Surrogate-model predictions

| Formula | Theory | Work of separation [J/m²] |
|---|---|---|
| P21/c NdS2(100) on R-3m RbErO2(0001) | ML-r²SCAN+rVV10 | 0.3 |